ML-r2SCAN+rVV10 gives BL MgPTe3 (remark: this method failed a lab check) a work of separation of 0.247 J/m².
ML-r2SCAN+rVV10 with HSE06 band edges predicts that the Ba2Nb5O9(001) [P4/mmm]/YScO3(100) [Pnma] contact (remark: this method failed a lab check) has an electron barrier of 2.52 eV.
ML-r2SCAN+rVV10 gives RuAl(100) [Pm-3m]/Ca3GeO(121) [Imma] (remark: this method failed a lab check) a work of separation of 2.69 J/m².
ML-r2SCAN+rVV10 with HSE06 band edges gives the FeGa3(111) [P4_2/mnm]/Ag3AsS3(11-20) [R3c] heterointerface a valence offset (film less substrate) of 0.20 eV.
ML-RPBE predicts that the (113) surface plane of Pd2Pt2Cu5Zr11 in P4/mmm has an adsorption energy of H by RPBE of -0.89 eV.
ML-DFT (r2SCAN) predicts that Sc3N in C222_1 has a formation energy of -1.05 eV per atom.
ML-hybrid DFT (HSE06) predicts that MgCN3H3 in P63/m has a formation energy of -0.37 eV per atom.
ML-DFT (r2SCAN) predicts that crystalline RuN on amorphous Al2O3 with 2 O/nm² between them (remark: a learned potential made the glass) has a unrelaxed work of separation of 2.07 J/m².
ML-hybrid DFT (HSE06) gives CsCaPO4 (cesium calcium phosphate) in I-4 an electronic permittivity of 2.33.
ML-DFT (r2SCAN) gives Rb and F on each other's sites in Rb3ZrF7 in Cm (charge: 0) an energy to exchange two nearby atoms of 3.33 eV.
ML-DFT (r2SCAN) gives Dy2ZnB8O16 in P2_1/c (at 300 K) an isotopically pure lattice thermal conductivity of 4.3 W/(m K).
ML-hybrid DFT (HSE06) gives Cu(O2)F in Pmn21 a predicted band gap of 0.98 eV.